Surrogate-model predictions

With ML-estimated r²SCAN+rVV10, we obtain for the HfMo$_{2}$(111) (Fd$\bar{3}$m)/Ca(111) (Fm$\bar{3}$m) interface a work of separation W$_{sep}$ of 2.46 J m-2. With ML-estimated r²SCAN+rVV10, we obtain for the Nb$_{3}$Pt(100) (Pm$\bar{3}$n)/TaSb$_{2}$(001) (C2/m) interface a work of separation W$_{sep}$ of 3.83 J m-2. With ML-estimated r²SCAN+rVV10, we obtain for the Ca(110) (Fm$\bar{3}$m)/Ru(10$\bar{1}$0) (P6$_{3}$/mmc) interface a work of separation W$_{sep}$ of 2.83 J m-2. Calculations on the Co$_{2}$MnSi(110) (Fm$\bar{3}$m)/NbC(100) (Fm$\bar{3}$m) interface with ML-estimated r²SCAN+rVV10 yield a work of separation W$_{sep}$ of 2.71 J m-2. With ML-estimated r²SCAN+rVV10, we obtain for the TaSi$_{2}$(10$\bar{1}$0) (P6$_{4}$22)/LaRu$_{2}$(110) (Fd$\bar{3}$m) interface a work of separation W$_{sep}$ of 4.62 J m-2. Calculations on the TiO$_{2}$(101) (I4$_{1}$/amd)/Sr$_{3}$BiN(110) (Pm$\bar{3}$m) interface with ML-estimated r²SCAN+rVV10 yield a work of separation W$_{sep}$ of 1.09 J m-2. With ML-estimated r²SCAN+rVV10, we obtain for Imm2 Cu2SnTe3(121) on Cmcm CsCuO(110) (remark: this method failed a lab check: work of separation) a work of separation W$_{sep}$ of 0.48 J m-2. Calculations on Al3Sc(111) on Si-ended Mo3Si(110) (A15 structure) with ML-estimated r²SCAN+rVV10 (remark: this method has passed no lab check, and failed one on pairs that react) yield a work of separation W$_{sep}$ of 2.74 J m-2. With ML-estimated r²SCAN+rVV10, we obtain for the NaTmS$_{2}$(0001) (R$\bar{3}$m)/YNbO$_{4}$(010) (C2/c) interface a work of separation W$_{sep}$ of 0.42 J m-2. With ML-estimated r²SCAN+rVV10, we obtain for the BaTiO$_{3}$(210) (P4mm)/InS(010) (Pnnm) interface a work of separation W$_{sep}$ of 1.18 J m-2. Calculations on P21/c Co2Al9(001) on Fm-3m Au(100) with ML-estimated r²SCAN+rVV10 yield a work of separation W$_{sep}$ of 3.13 J m-2. Calculations on the La(111)/TiB(210) (FeB type) interface with ML-estimated r²SCAN+rVV10 (remark: this method has passed no lab check, and failed one on pairs that react) yield a work of separation W$_{sep}$ of 2.75 J m-2. With ML-estimated r²SCAN+rVV10, we obtain for the RbBr(100) (Fm$\bar{3}$m)/SrS(100) (Fm$\bar{3}$m) interface a work of separation W$_{sep}$ of 0.24 J m-2. With ML-estimated r²SCAN+rVV10, we obtain for P42/mnm IrO2(100) on Cmcm CaAg(001) a work of separation W$_{sep}$ of 3.12 J m-2. Calculations on the Nb$_{5}$Ge$_{3}$(110) (I4/mcm)/Ag(111) (Fm$\bar{3}$m) interface with ML-estimated r²SCAN+rVV10 yield a work of separation W$_{sep}$ of 2.55 J m-2. With ML-estimated r²SCAN+rVV10, we obtain for the Sc$_{5}$Si$_{3}$(10$\bar{1}$0) (P6$_{3}$/mcm)/WSe$_{2}$(0001) (P6$_{3}$/mmc) interface (remark: this method failed a lab check: work of separation) a work of separation W$_{sep}$ of 1.17 J m-2. Calculations on the ScPt(111) (Pm$\bar{3}$m)/Mo$_{3}$Ga(111) (Pm$\bar{3}$n) interface with ML-estimated r²SCAN+rVV10 yield a work of separation W$_{sep}$ of 3.63 J m-2. With ML-estimated r²SCAN+rVV10, we obtain for the ZrTe$_{2}$(0001) (P$\bar{3}$m1)/ZrSiS(001) (P4/nmm) interface a work of separation W$_{sep}$ of 0.35 J m-2. Calculations on the NbP(103) (I4$_{1}$md)/ZnS(0001)A (P6$_{3}$mc) interface with ML-estimated r²SCAN+rVV10 (remark: this method failed a lab check: work of separation) yield a work of separation W$_{sep}$ of 0.98 J m-2. Calculations on Pm-3n Nb3Sn(110) on Pm-3m Na3OCl(110) with ML-estimated r²SCAN+rVV10 (remark: this method failed a lab check: work of separation) yield a work of separation W$_{sep}$ of 1.57 J m-2. With ML-estimated r²SCAN+rVV10, we obtain for the MgSc$_{2}$S$_{4}$(100) (Fd$\bar{3}$m)/SiO$_{2}$(001) (P4$_{3}$2$_{1}$2) interface a work of separation W$_{sep}$ of 2.79 J m-2. Calculations on the HfC(100) (Fm$\bar{3}$m)/ScRh$_{3}$(110) (Pm$\bar{3}$m) interface with ML-estimated r²SCAN+rVV10 yield a work of separation W$_{sep}$ of 3.2 J m-2. With ML-estimated r²SCAN+rVV10, we obtain for the Y$_{2}$Ge$_{2}$O$_{7}$(001) (P4$_{3}$2$_{1}$2)/ZnWO$_{4}$(010) (P2/c) interface a work of separation W$_{sep}$ of 1.2 J m-2. With ML-estimated r²SCAN+rVV10, we obtain for the SrPd$_{2}$(100) (Fd$\bar{3}$m)/Pd$_{13}$Te$_{3}$(100) (Fd$\bar{3}$m) interface a work of separation W$_{sep}$ of 2.88 J m-2. Calculations on the InP(111)A (F$\bar{4}$3m)/MnTe(0001) (P6$_{3}$/mmc) interface with ML-estimated r²SCAN+rVV10 yield a work of separation W$_{sep}$ of 1.28 J m-2. Calculations on the Ag(100) (Fm$\bar{3}$m)/ZrO$_{2}$(100) (P4$_{2}$/nmc) interface with ML-estimated r²SCAN+rVV10 (remark: this method failed a lab check: work of separation) yield a work of separation W$_{sep}$ of 0.85 J m-2. Calculations on the LaZn(110) (Pm$\bar{3}$m)/ScPt$_{3}$(100) (Pm$\bar{3}$m) interface with ML-estimated r²SCAN+rVV10 yield a work of separation W$_{sep}$ of 3.89 J m-2. With ML-estimated r²SCAN+rVV10, we obtain for the Ni$_{3}$C(10$\bar{1}$4) (R$\bar{3}$c)/Th$_{3}$Sb$_{4}$(110) (I$\bar{4}$3d) interface (remark: this method failed a lab check: work of separation) a work of separation W$_{sep}$ of 3.29 J m-2. Calculations on Cd(0001) on ZrSiO4(100) (zircon structure) with ML-estimated r²SCAN+rVV10 (remark: this method failed a lab check: a work of adhesion's change between two substrates) yield a work of separation W$_{sep}$ of 0.51 J m-2. Calculations on the AuBr(001) (P4$_{2}$/ncm)/RuSi(100) (P2$_{1}$3) interface with ML-estimated r²SCAN+rVV10 yield a work of separation W$_{sep}$ of 0.67 J m-2. With ML-estimated r²SCAN+rVV10, we obtain for the WC(10$\bar{1}$0) (P$\bar{6}$m2)/Mo$_{2}$B(001) (I4/mcm) interface a work of separation W$_{sep}$ of 6.38 J m-2. With ML-estimated r²SCAN+rVV10, we obtain for R-3m RbSmS2(10-14) on R-3m RbTmS2(10-14) a work of separation W$_{sep}$ of 0.99 J m-2.